1. CaLa3Y8Pt8 [P2/m]: ML-r²SCAN width of the hyperbolic frequency range 0.000 eV
2. Sr9Zn4N [I4/m]: ML-r²SCAN width of the hyperbolic frequency range 0.000 eV
3. Sc4SiIrRh2C [P4/mmm]: ML-r²SCAN width of the hyperbolic frequency range 0.000 eV
4. ErTiNbSbAs [I-4m2]: ML-r²SCAN width of the hyperbolic frequency range 0.000 eV